Estimates, from a fitted model

For each compound: ML-estimated band gap [eV]; ML-estimated formation enthalpy [eV atom⁻¹]; ML-estimated total thermal conductivity [W m⁻¹ K⁻¹]
Sr7Te4O19 4.0, -2.4, 1.90
NbB3Sc4O13 4.5, -3.3, 4.79
AlSbOs 0.70, -0.25, 14.9
NaGaS2 3.6, -1.2, 3.50
GaAs0.83Sb0.17 1.0, -0.36, 11.5
Ca2Rb6Se3Cl22 2.9, -1.5, 0.55
Sn2SmNaS6 1.5, -1.1, 0.96
CuHgP3Se6 1.5, -0.15, 1.25